| Compound | Symmetry | System | Functional | Remark | Result |
|---|---|---|---|---|---|
| K4La3BiO8 | R-3m | - | ML-r²SCAN+rVV10 | - | density of states effective mass of holes 4.6 mₑ |
| CaSc₄ | I4/mmm, #139 | - | ML-r2SCAN | - | cohesive energy per atom with spin-orbit coupling (SOC) 3.59 eV/atom |
| P63/mmc Ti3AlC2(0001) on P4/mmm MnAl(001) | - | - | ML-r²SCAN+rVV10 | - | Φ(Ti₃AlC₂) − Φ(MnAl) 0.60 eV |
| Sr₆BaSn(BO₃)₆ | R3̄, #148 | (101̄4) facet | ML-r2SCAN | - | position of filled surface states above the valence band edge 0.517 eV |
| LaPd | Pm3̄m, #221 | - | ML-r2SCAN | probably metallic, and in good metals electrons carry most of the heat | κL,min 0.414 W m⁻¹ K⁻¹ |
| Ca₃ZrTa₃N₈ | R3̄m, #166 | - | ML-r2SCAN | - | −ε′/ε″ (633 nm) 0.03 |
| Ba5Sb4 | Cmce | Te on Sb's site | ML-HSE06 | further charges may be stable | donor level (+/0) below Ec 0.27 eV |
| BiIn3(LaO3)4 | R-3c | neutral O vacancy | ML-r2SCAN | - | vacancy-induced change in total magnetic moment 0.002 μ_B |
| SrCo₂Si | R3̄m, #166 | - | ML-r2SCAN | - | transverse speed of sound 2.85 km s⁻¹ |
| V₂Co₃Zn | P6₃/mmc, #194 | - | ML-r2SCAN | - | interband imaginary permittivity ε″ at 3 eV 20.1 |
| K2SiSeS2 | C2/m | - | ML-r²SCAN + spin-orbit coupling | - | valence-band spin splitting Δv 0.00 meV |
| Zr₅Si₂Sb | I4/mcm, #140 | - | ML-r2SCAN | - | interband imaginary permittivity ε″ at 0.5 eV 64 |
| Ag₃Cr₂NpS₆ | C2/m, #12 | - | ML-r2SCAN | - | predicted Eg (direct) 0.85 eV |
| TaCoB₂ | Pnma, #62 | - | ML-r2SCAN | - | F_vib(100 K) 72.2 meV atom⁻¹ |
| TaCa₅Zn₄ | I4mm, #107 | - | ML-r2SCAN | - | reflectivity (450 nm) 50.4 % |
| BaSrV₂O₇ | Pnma, #62 | - | ML-r2SCAN | - | hole effective mass along the c axis 9.5 mₑ |
| K₃GaF₆ | P2₁/c, #14 | - | ML-r2SCAN | - | optical anisotropy Δn 0.001 |
| InAsSe₃S | P1, #1 | - | ML-r²SCAN+rVV10 shifted to the HSE06 gap | - | predicted onset energy in excess of the band gap Eg 0.423 eV |
| PbI₂(0001) [4H polytype] with a GaP(110) overlayer | - | - | ML-r²SCAN+rVV10 with HSE06 band edges | - | band offset CBM(GaP) − CBM(PbI₂) 0.93 eV |
| GdRbTe₂ | P4̄2₁m, #113 | - | ML-r²SCAN+rVV10 | - | spacing of the two lowest conduction bands in the spin channel of the CBM 0.01 eV |
| Ca₂ScAu₂ | P4/mbm, #127 | - | ML-r2SCAN | - | θ_Debye 206 K |
| Sc₃TlRh₄F₂₄ | P2₁, #4 | T = 300 K | ML-r2SCAN | - | isochoric heat capacity per unit volume 2.62 MJ/(m³ K) |
| Y₂Bi₄Te₁₈Pb₉ | P1̄, #2 | - | ML-r²SCAN + spin-orbit coupling | - | conduction band spin-splitting energy 0.0 meV |
| Th₃ZrS₈ | C2/c, #15 | - | ML-HSE06 | - | predicted electronic band gap Eg with SOC included 2.44 eV |
| Ca₂LaAgSe₄ | P2/m, #10 | - | ML-r²SCAN+rVV10 | - | theoretical density 5.11 g/cm3 |
| Ag₃SnF₇ | Cm, #8 | - | ML-r2SCAN | - | largest longitudinal piezoelectric stress constant 0.36 C/m² |
| NaBiP₂Se₆ | P2₁, #4 | T = 300 K | ML-r2SCAN | - | lattice thermal conductivity κL 0.51 W m⁻¹ K⁻¹ |
| Mg3Rh4Zn | P4/mmm | - | ML-r2SCAN | - | product of resistivity and mean free path 8.7 ×10⁻¹⁶ Ω m² |
| NiPd₆Cu | P4/mmm, #123 | - | ML-r2SCAN | - | interband imaginary permittivity ε″ at 3 eV 9.7 |
| Cu6Ga2P | P-62m | - | ML-r2SCAN | - | magnetization M 0.000 μ_B/atom |
| Fr2HfF6 | Immm | at 300 K | ML-r2SCAN | - | percentage of lattice thermal conductivity from wave-like tunnelling 22.7 |
| HfPdSi₂ | Pnma, #62 | - | ML-r2SCAN | - | interband imaginary permittivity ε″ at 2 eV 22.7 |